# Predictions of a model fitted to DFT for known or invented materials (not calculations)

ML-r²SCAN run on Cu2PdCa8 [No. 8] finished: plasma frequency = 2.55 eV
ML-r²SCAN run on Ni18Fe8Sc10P17 [No. 189] finished: plasma frequency = 1.32 eV
ML-r²SCAN run on Ga2La2Ge2C [No. 12] finished: plasma frequency = 2.11 eV
ML-r²SCAN run on CaPd3Zn2 [P6/mmm] finished: plasma frequency = 5.45 eV
ML-r²SCAN run on Ag4MnS4 [I-42m] finished: plasma frequency = 1.88 eV
ML-r²SCAN run on SrPd2Sn3 [C2/m] finished: plasma frequency = 3.80 eV
ML-r²SCAN run on Mo5Se8 [No. 12] finished: plasma frequency = 1.09 eV
ML-r²SCAN run on Rh18Nb9Mn3Y8 [No. 99] finished: plasma frequency = 2.81 eV
ML-r²SCAN run on Pt3Zn4Ti9O5 [No. 139] finished: plasma frequency = 2.66 eV
ML-r²SCAN run on Ba2GdCu3O7 [Pmmm] finished: plasma frequency = 2.20 eV
ML-r²SCAN+rVV10 run on CoTe4Rh2Se2 [No. 12] finished: plasma frequency = 2.63 eV
ML-r²SCAN run on PtRhMg4 [No. 123] finished: plasma frequency = 5.26 eV